Output of a DFT surrogate (not calculations).

Calculations on a SiGe (90.625% Ge)/Si heterostructure, strained to AlSb (001) with ML-HSE06 + SOC (remark: this method failed a lab check) yield an electron barrier from the first layer into the second of -0.26 eV.

With ML-HSE06 + SOC, we obtain for an InGaP (18.75% In)/In0.5Al0.5As0.5P0.5 heterostructure, strained to InP (001) (remark: this method failed a lab check) an electron barrier from the first layer into the second of 0.27 eV.

Calculations on Si0.28125Ge0.71875/Si0.0625Ge0.9375 on Si(110) with ML-HSE06 + SOC (remark: this method failed a lab check) yield an electron barrier from the first layer into the second of 0.03 eV.

Calculations on an InSb/GaAsP (68.75% P) heterostructure, strained to GaP (001) with ML-HSE06 + SOC (remark: this method failed a lab check) yield an electron barrier from the first layer into the second of 0.92 eV.